Estimates for ideal, clean interfaces

- I4/mmm In(101) deposited on Fm-3m Ca(100): ML-estimated r²SCAN+rVV10 ideal work of separation 1.55 J m⁻²
- Pm-3m TaIr3(111) deposited on P-62m Pd2Si(11-21): ML-estimated r²SCAN+rVV10 ideal work of separation 4.23 J m⁻²
- I4/mcm Mo5Ge3(100) deposited on Pnma TiSi(110): ML-estimated r²SCAN+rVV10 ideal work of separation 2.6 J m⁻²
- P-3m1 Ba3MgNb2O9(11-20) deposited on Fm-3m Cs2TeCl6(110): ML-estimated r²SCAN+rVV10 ideal work of separation 0.6 J m⁻²
- P6/mmm MgB2(10-10) deposited on Pm-3m MgAu(111): ML-estimated r²SCAN+rVV10 ideal work of separation 2.33 J m⁻²
- R-3m Pt3Te4(0001) on I-42d ZnGeAs2(110): ML-estimated r²SCAN+rVV10 (remark: this method failed a lab check: work of separation) ideal work of separation 0.35 J m⁻²
- Fm-3m LaH2(110) deposited on Pnma LaGaO3(001): ML-estimated r²SCAN+rVV10 (remark: this method failed a lab check: work of separation) ideal work of separation 1.4 J m⁻²
- P63/mcm Ti5Si3(10-10) on I4/mcm Fe2B(001): ML-estimated r²SCAN+rVV10 ideal work of separation 4.85 J m⁻²
- I41/amd Mo2N(101) deposited on Pm-3m YMg(100): ML-estimated r²SCAN+rVV10 ideal work of separation 3.4 J m⁻²
- P63/mmc V2GaC(10-10) deposited on Pnma Cr3C2(101): ML-estimated r²SCAN+rVV10 ideal work of separation 4.49 J m⁻²
- Pnma Pd3B(001) deposited on Cmcm ZrSi2(021): ML-estimated r²SCAN+rVV10 ideal work of separation 3.09 J m⁻²
- I-4 ZnGa2S4(100) deposited on P4/nmm SnO(001): ML-estimated r²SCAN+rVV10 ideal work of separation 0.29 J m⁻²